Machine-learning estimates, not calculations

* hexagonal Ru(10-11) deposited on cubic BaF2(111): estimated r2SCAN+rVV10 (remark: this method failed a lab check: work of separation) ideal work of separation 0.75 J/m²
* cubic V3Si(110) deposited on mullite-type Bi2Al4O9(100): estimated r2SCAN+rVV10 (remark: this method failed a lab check: work of separation) ideal work of separation 2.32 J/m²
* cubic Na2S(111) deposited on hexagonal SrAgP(10-10): estimated r2SCAN+rVV10 ideal work of separation 0.54 J/m²
* bcc V(100) deposited on orthorhombic BaCeO3(001): estimated r2SCAN+rVV10 (remark: this method failed a lab check: work of separation) ideal work of separation 2.26 J/m²
* cubic V3Si(111) deposited on trigonal MgBr2(0001): estimated r2SCAN+rVV10 (remark: this method failed a lab check: work of separation) ideal work of separation 0.65 J/m²
* cubic ThN(100) deposited on cubic TbHg(111): estimated r2SCAN+rVV10 ideal work of separation 2.01 J/m²
* cubic ZrIr3(100) deposited on cubic LaRu2(111): estimated r2SCAN+rVV10 ideal work of separation 3.87 J/m²
* Fm-3m BaO(100) on F-43m CdTe(110): estimated r2SCAN+rVV10 ideal work of separation 0.49 J/m²
* hexagonal Zr5Al3C(10-11) deposited on rhombohedral KSmS2(10-14): estimated r2SCAN+rVV10 (remark: this method failed a lab check: work of separation) ideal work of separation 1.4 J/m²
* V(110)/ReO3(110) (rhenium trioxide structure) interface: estimated r2SCAN+rVV10 (remark: this method has passed no lab check, and failed one on pairs that react) ideal work of separation 3.84 J/m²
* Fd-3m HfMo2(100) on P4/mmm TiAlN2(001) [rock salt (100)]: estimated r2SCAN+rVV10 ideal work of separation 3.15 J/m²
* Imm2 Cu2SnTe3(010) on P63/mmc Co(0001): estimated r2SCAN+rVV10 ideal work of separation 1.66 J/m²
* bcc Nb(100) deposited on hexagonal Be(10-10): estimated r2SCAN+rVV10 ideal work of separation 4.16 J/m²
* β-Ta2N(11-2-1) deposited on wurtzite-derived Mg2PN3(100): estimated r2SCAN+rVV10 (remark: this method failed a lab check: work of separation) ideal work of separation 1.47 J/m²
* hexagonal Mg(10-11) deposited on trigonal CaMg2Sb2(10-11): estimated r2SCAN+rVV10 (remark: this method failed a lab check: work of separation) ideal work of separation 0.66 J/m²
* bcc Na(110) deposited on orthorhombic PdSi(101): estimated r2SCAN+rVV10 ideal work of separation 1.51 J/m²
* tetragonal PbTiO3(210) deposited on cuprite Cu2O(110): estimated r2SCAN+rVV10 ideal work of separation 1.58 J/m²
* pyrite-type RuSe2(100) deposited on cubic Li2S(110): estimated r2SCAN+rVV10 ideal work of separation 0.55 J/m²
* cubic Fe(110) deposited on monoclinic As2Se3(010): estimated r2SCAN+rVV10 (remark: this method failed a lab check: work of separation) ideal work of separation 2.12 J/m²
* AlB2-type YSi2(11-20) deposited on cubic LiCl(100): estimated r2SCAN+rVV10 (remark: this method failed a lab check: work of separation) ideal work of separation 0.39 J/m²
* orthorhombic BaPd(010) deposited on rhombohedral LaAlO3(10-14): estimated r2SCAN+rVV10 (remark: this method failed a lab check: work of separation) ideal work of separation 0.84 J/m²
* hexagonal NiSb(0001) deposited on monoclinic Ni3Sn4(20-1): estimated r2SCAN+rVV10 ideal work of separation 2.91 J/m²
* cubic YZn(100) deposited on orthorhombic Cr3C2(001): estimated r2SCAN+rVV10 ideal work of separation 3.33 J/m²
* Im-3m Na(111) on P42/mnm TaO2(100): estimated r2SCAN+rVV10 ideal work of separation 1.05 J/m²